Learned estimates of DFT results for known or invented materials (not simulated directly).

[ML-r2SCAN+rVV10] Ge5 S8 Te2(110) in P-4, from the bulk band edges: IP = 6.12 eV
[ML-r2SCAN+rVV10] O6 Pd1 Sr2 Ti1 in P-1: estimated energy gap = 0.92 eV
[ML-r2SCAN meta-GGA] MoIr3Al2 in P4/mmm: formation enthalpy = -0.79 eV/atom
[ML-r2SCAN meta-GGA] Ag1 B12 Li1 Si2 in R3m: K0 = 162 GPa